Machine-learning estimates, not calculations

ZnTe (F-43m), I migration by the vacancy mechanism, zinc-blende, on Te's site, paired with a vacancy of Te, charge +3 by ML-predicted r2SCAN -> migration barrier 1.56 eV
cuprite cuprous oxide (Pn-3m, No. 224), Te<sub>i</sub> diffusion, q = 0 by ML-estimated r2SCAN -> migration barrier 0.45 eV
anatase titanium dioxide (I4<sub>1</sub>/amd, No. 141), Y<sub>i</sub> diffusion, q = +3 by surrogate HSE06 -> migration barrier 1.28 eV
wurtzite aluminum nitride (P6<sub>3</sub>mc, No. 186), migration of the As<sub>N</sub>–V<sub>N</sub> pair, q = -1 by estimated r2SCAN -> migration barrier 4.93 eV
fluorite-type calcium fluoride (Fm-3m, No. 225), As<sub>i</sub> diffusion, q = +1 by ML-estimated r2SCAN -> migration barrier 1.14 eV
zircon-type ZrSiO<sub>4</sub> (I4<sub>1</sub>/amd, No. 141), Ca<sub>i</sub> diffusion, q = +2 by ML-estimated r2SCAN -> migration barrier 0.25 eV
orthorhombic nickel monosilicide (Pnma, No. 62), migration of the Ge<sub>Si</sub>–V<sub>Si</sub> pair by surrogate r2SCAN -> migration barrier 1.61 eV
rock salt titanium nitride (Fm-3m, No. 225), migration of the H<sub>N</sub>–V<sub>N</sub> pair by ML-predicted r2SCAN -> migration barrier 2.24 eV
α-quartz silica (P3<sub>2</sub>21, No. 154), Y<sub>i</sub> diffusion, q = +3 by ML-r2SCAN -> migration barrier 0.56 eV
diamond-cubic carbon (Fd-3m, No. 227), B<sub>i</sub> diffusion, q = -2 by ML-r2SCAN -> migration barrier 2.74 eV
ordered zinc blende Si<sub>0.5</sub>Ge<sub>0.5</sub> (F-43m, No. 216), B<sub>i</sub> diffusion, q = 0 by ML-estimated r2SCAN -> migration barrier 0.74 eV
Al2O3 (C2/m), Ge migration by the interstitial mechanism, θ-phase, charge -2 by ML-estimated r2SCAN -> migration barrier 0.62 eV
SiC (P63mc), Nb migration by the interstitial mechanism, 4H, charge +2 by ML-estimated r2SCAN -> migration barrier 2.71 eV
rutile germanium dioxide (P4<sub>2</sub>/mnm, No. 136), Mo<sub>i</sub> diffusion, q = +2 by estimated r2SCAN -> migration barrier 1.47 eV
diamond-cubic silicon (Fd-3m, No. 227), interstitial vanadium diffusion, q = +3 by ML-HSE06 -> migration barrier 1.39 eV
Si3N4 (P63/m), I migration by the interstitial mechanism, β-phase, charge -1 by ML-r2SCAN -> migration barrier 0.1 eV
ZnO (P63mc), Ge migration by the interstitial mechanism, wurtzite, charge 0 by surrogate r2SCAN -> migration barrier 0.8 eV
HfO2 (P21/c), Ag migration by the interstitial mechanism, monoclinic, charge 0 by estimated r2SCAN -> migration barrier 2.07 eV
zinc blende boron nitride (F-43m, No. 216), Ru<sub>i</sub> diffusion, q = 0 by ML-estimated r2SCAN -> migration barrier 1.75 eV
hcp ruthenium (P6<sub>3</sub>/mmc, No. 194), migration of the Na<sub>Ru</sub>–V<sub>Ru</sub> pair by ML-predicted r2SCAN -> migration barrier 2.41 eV
BeO (P63mc), W migration by the interstitial mechanism, wurtzite, charge +2 by surrogate r2SCAN -> migration barrier 2.11 eV
zircon-type hafnium silicate (I4<sub>1</sub>/amd, No. 141), Mn<sub>i</sub> diffusion, q = 0 by ML-estimated r2SCAN -> migration barrier 0.53 eV
fcc gold (Fm-3m, No. 225), migration of the Mg<sub>Au</sub>–V<sub>Au</sub> pair by ML-estimated r2SCAN -> migration barrier 0.55 eV
rock salt magnesium oxide (Fm-3m, No. 225), migration of the Ge<sub>Mg</sub>–V<sub>Mg</sub> pair, q = 0 by ML-estimated r2SCAN -> migration barrier 2.65 eV